Estimates for ideal, clean interfaces

formula & theory & remark & result \\
\hline
P63/mmc Os(10-10) on R-3c InBO3(10-11) & ML-predicted r2SCAN+rVV10 & this method failed a lab check: work of separation & separation work 1.53 J/m² \\
TaN (11-20) (P-6m2)/cubic InP (110) junction & ML-predicted r2SCAN+rVV10 & this method failed a lab check: work of separation & separation work 1.76 J/m² \\
RuAl (110) on a MoSi-ended Mo$_{3}$Si (001) (A15 structure) substrate & ML-predicted r2SCAN+rVV10 & this method has passed no lab check, and failed one on pairs that react & ideal work of separation (W$_{sep}$) 4.37 J/m² \\
body-centered cubic Ra (100)/CrB-type TaB (010) junction & ML-predicted r2SCAN+rVV10 & - & separation work 1.76 J/m² \\
chalcopyrite CuAlTe$_{2}$ (001)/trigonal Te (10-10) junction & ML-predicted r2SCAN+rVV10 & - & separation work 0.56 J/m² \\
cubic YZn (100)/body-centered cubic Ta (100) junction & ML-predicted r2SCAN+rVV10 & - & separation work 3.49 J/m² \\
rhombohedral Ni$_{3}$Se$_{2}$ (10-11)/cubic BaO (100) junction & ML-predicted r2SCAN+rVV10 & this method failed a lab check: work of separation & separation work 0.5 J/m² \\
Fm-3m K2Se(111) on Pbcm PbO(100) & ML-predicted r2SCAN+rVV10 & - & separation work 0.3 J/m² \\